A fitted model's guesses for possibly hypothetical materials (not calculations).

compound  symmetry  system  method  remark  result
PaSi10Sn3Pd2  Fm-3m  -  ML-DFT-r2SCAN  without LO-TO splitting  top optical phonon 415 cm-1
Fe3Sc  R-3m  -  ML-DFT-r2SCAN  -  bulk modulus 127 GPa
Mg17MnAl11  Cm  -  ML-DFT-r2SCAN  -  energy of formation -0.01 eV/atom
InCrO3  R3c  -  ML-DFT-HSE06  -  electronic permittivity 4.70
Pt (platinum)  -  dilute Cu dopant  ML-DFT-r2SCAN  -  heat of solution from its element -0.45 eV
Ti3Ir2Se8  C2/m  native Se interstitial, optimal growth conditions for forming the defect  ML-r²SCAN with HSE06 band edges  further charges may be stable  formation energy with Fermi level in mid gap 1.94 eV
orthorhombic AlInN2(110) [wurtzite (10-10)]/corundum-type Mg4Nb2O9(0001) heterostructure, coincidence cell 2  -  -  ML-r²SCAN+rVV10 with HSE06 band edges  -  valence offset (film less substrate) 2.28 eV
majindeite (Mg2Mo3O8)  -  Li replacing Mg, optimal growth conditions for forming the defect  ML-r²SCAN with HSE06 band edges  further charges may be stable  formation energy with Fermi level in mid gap 0.55 eV
a-SnInNbS (atomic ratio Sn:In:Nb:S = 42:17:16:25)  -  -  ML-r²SCAN+rVV10  a learned potential made the glass  Young's modulus 46.7 GPa
C (carbon)  C2/m  dilute Fe dopant  ML-r²SCAN+rVV10  -  heat of solution from its element 4.90 eV
filled skutterudite LaRu4P12  -  -  ML-DFT-r2SCAN  -  shear modulus 113 GPa
hexagonal Zr(0001) on orthorhombic SrZrO3(101)  -  -  ML-r²SCAN+rVV10  this method failed a lab check  work of separation 2.02 J/m²
Pb7Mn2Si6O21  P-1  -  ML-DFT-HSE06  -  predicted band gap 3.65 eV
PtTe–1L ZrNCl interface  -  -  ML-r²SCAN+rVV10  -  unrelaxed work of separation 0.23 J/m²
ordered Cs0.5K0.5GaI4  R-3  -  ML-DFT-HSE06  -  predicted band gap 3.82 eV
a-Nb–Zr–La–O (25 at.% Nb, 3.2 at.% Zr, 1.2 at.% La and 70.6 at.% O)  -  -  ML-r²SCAN with HSE06's shift  a learned potential made the glass; this method failed a lab check  predicted Tauc gap 4.20 eV
a-GeSiTeSe (atomic ratio Ge:Si:Te:Se = 33:19:13:35)  -  -  an ML model of a learned potential  -  density 4.19 g/cm³
BaBiO2I  Pnma  -  ML-HSE06+D3  -  electronic permittivity 4.37
MgHf2O5  Cmcm  Cl replacing O  ML-DFT-HSE06  further charges may be stable  transition level above valence band (0/-1) 5.88 eV
LaAl3 (lanthanum trialuminide)  P6_3/mmc  -  ML-DFT-r2SCAN  -  bulk modulus 68 GPa
Sr7Zr(BO3)6  R-3  I replacing O  ML-DD-RSH-CAM  further charges may be stable  transition level above valence band (+1/0) 5.76 eV
crystalline HfTaTl2 on amorphous Al2O3  -  -  ML-DFT-r2SCAN  a learned potential made the glass; this method failed a lab check  effective work function 3.93 eV
TiSi2 deposited on ZnTe(001)  -  -  ML-DFT-r2SCAN  -  interface energy 1.08 J/m²
AcNbON2  P4mm  -  ML-DFT-r2SCAN  -  hole mass 0.81 m_e
ScFe6Co4Si6  C2/m  -  ML-DFT-r2SCAN  -  phonon-limited resistivity at 300 K 67 μΩ cm
Be4MoO7  F-43m  -  ML-DFT-r2SCAN  -  hole mass 2.16 m_e
NiIrF6  P-3  (12-30) surface, from the bulk band edges  ML-DFT-HSE06  -  ionization energy 9.08 eV
Pd3Se4  C2/m  -  ML-DFT-PBEsol  -  energy of formation -0.30 eV/atom
amorphous Al2O3–HfW interface  -  -  ML-DFT-r2SCAN  a learned potential made the glass; this method failed a lab check  effective work function 3.70 eV
OsZn48Sn15  P3m1  -  ML-DFT-r2SCAN  -  predicted band gap 0.00 eV
Al2WO6  Pnnm  -  ML-DFT-r2SCAN  -  bulk modulus 184 GPa
MnZnSb4Te2O12  R3m  -  ML-DFT-HSE06  -  electronic permittivity 4.33